# Values estimated by a neural network for real and hypothetical materials (not simulated directly)

With ML-DFT (r2SCAN), we obtain for GdK3O7Si2 [P63/mmc] a m_h of 2.41 m0.
Calculations on W(110) on La2O3(0001) (A-type sesquioxide structure) with ML-r2SCAN+rVV10 with HSE06 band edges yield a φ_Bn of 1.45 eV.
With ML-r2SCAN+rVV10 with HSE06 band edges, we obtain for the rhenium(10-10)/ML platinum ditelluride contact (remark: this method failed a lab check) a φ_Bn of 1.15 eV.
Calculations on a neutral Vac_Zn center in HfSnZn2 [Fm-3m] (μ_Zn at the Zn-rich limit) with ML-DFT (r2SCAN) yield an energy of formation of -0.53 eV.